These calculated values have been blurred a little, so none is exact.

In this work, the trap level E_t − E_v (7+/5+) for O-site C next to the H interstitial in m-zirconium oxide (remark: C_O–H_i(+7) may not be converged; C_O–H_i(+5) may not be converged) at the approximate HSE06 level is about 2.53 eV.
With the approximate r2SCAN functional, the trap level E_t − E_v (3+/+) for Ta on Hf's site next to interstitial O in HfZrO4 (Pc, an ordered alloy) (remark: the host may rearrange around Ta_Hf–O_i(+3)) works out to -0.5 eV.
Here the trap level E_t − E_v (0/-) for Hf-site Sr next to an O vacancy defect in baddeleyite-type hafnium dioxide is given by approximate HSE06 as 4.37 eV.
The approximate HSE06 prediction for the trap level E_t − E_v (-/2-) of Al-site Ge next to an O vacancy defect in α-aluminium oxide (R-3c, rhombohedral) (remark: Ge_Al–v_O can rearrange into a lower defect) is about 6.70 eV.
Evaluating the trap level E_t − E_v (0/2-) for La-site Y next to an O vacancy defect in hexagonal lanthanum(III) oxide (P-3m1, trigonal) with approximate r2SCAN gives 4.09 eV.
The entry for Ti-site Y next to the H interstitial in anatase (titania) records the approximate r2SCAN trap level E_t − E_v (+/0) as about 0.13 eV.
Modelling Mo-site Nb next to S-site P in molybdenite (molybdenum(IV) sulfide) (P6_3/mmc, hexagonal) with approximate HSE06, one finds that the trap level E_t − E_v (0/-) is about 0.03 eV.
For the trap level E_t − E_v (0/-) of O-site S next to the F interstitial in α-quartz silicon dioxide, approximate r2SCAN yields 2.82 eV.
Here the trap level E_t − E_v (+/0) for B on C's site next to interstitial H in 3C-SiC (F-43m) is given by approximate HSE06 as about -0.07 eV.
The approximate r2SCAN data give the trap level E_t − E_v (+/0) for the F interstitial in monoclinic hafnium dioxide (P2_1/c, monoclinic) (remark: F_i(+1) can rearrange into a lower defect; the host may rearrange around F_i(0); F_i can rearrange into a lower defect) as about 0.05 eV.
The approximate HSE06 functional places the trap level E_t − E_v (2+/+) for Li on Zn's site next to W on In's site in InGaZnO4 (P2/m, an ordered alloy) at 2.5 eV.
In approximate PBE0, the trap level E_t − E_v (0/-) associated with Si-site C next to O-site F in low quartz (silicon dioxide) is about 6.74 eV.
Here the trap level E_t − E_v (+/0) for Ge on Ga's site next to Zn on Ga's site in beta-Ga2O3 (C2/m) is given by approximate r2SCAN as about 0.4 eV.
Approximate r2SCAN | a Ga substitutional next to a Ga substitutional in diamond cubic silicon | trap level E_t − E_v (-/2-) | 0.9 eV
Going by approximate r2SCAN, the trap level E_t − E_v (3+/2+) for O-site C next to Hf-site Sc in ordered Hf0.5Zr0.5O2 (Pc, monoclinic, ordered arrangement of the alloy atoms) (remark: the host may rearrange around C_O–Sc_Hf(+3)) should be 2.64 eV.
